Estimates for ideal, clean interfaces

cesium hexachloroplatinate (110) (Fm-3m)/indium monoselenide (0001) (R3m); surrogate r²SCAN+rVV10; interfacial work of separation: 0.16 J/m2